Surrogate-model predictions for possibly hypothetical materials.

[ML-r²SCAN+rVV10 with HSE06 band edges] 1T-TaSe2 contact to 1L BiOI (remark: this method failed a lab check): φ_Bn = 0.2 eV
[ML-HSE06 hybrid DFT] Ca4Bi3F17 (No. 1): estimated electronic band gap = 6.5 eV
[ML-r²SCAN+rVV10] monolayer WS2 on Cd(10-10): unrelaxed work of adhesion = 0.4 J/m2
[ML-r²SCAN on a learned potential's paths] SrV2O6 (C2/m), O migration by the vacancy mechanism, charge: -2, path: the easiest: migration energy barrier = 0.3 eV
[ML-r2SCAN meta-GGA] InGaGe2 (No. 186): mean linear CTE at room temperature = 9 ×10⁻⁶ K⁻¹
[ML-r2SCAN meta-GGA] Rh host with La solute at T = 550 K: grain boundary segregation free energy = -1.8 eV
[ML-r2SCAN meta-GGA] La2Au6In (No. 164): estimated electronic band gap = 0.0 eV
[ML-DD-RSH-CAM] YN (P63mc): estimated electronic band gap = 3.2 eV
[ML-r2SCAN meta-GGA] InMo6S8 (No. 2), (01-1) face: γ_surf = 0.4 J/m2
[ML-r2SCAN meta-GGA] Ir2MnHf (No. 225): shear modulus μ = 76 GPa
[ML-HSE06 hybrid DFT] Sr2TiO4 (I4/mmm), F on O's site (remark: further charges may be stable): ε(0/+) − E_v = 3.5 eV
[ML-r²SCAN+rVV10] Na(110) on an AlPO4(10−12) substrate (remark: this method failed a lab check): reversible work per unit area to separate the interface into two free surfaces = 0.5 J/m2
[ML-r2SCAN meta-GGA] LaOsSi2 (No. 26): formation energy from the elements = -0.7 eV per atom
[ML-r²SCAN with HSE06 band edges] WN deposited on In2AsP(001) (remark: this method failed a lab check): φ_Bn = -0.2 eV
[ML-DFT (PBEsol)] NdFe6Pd2TlSb24 (No. 203): K_0 = 97 GPa
[ML-r²SCAN+rVV10] Ca2Y2Se5 (R-3m): m_h* = 0.8 mₑ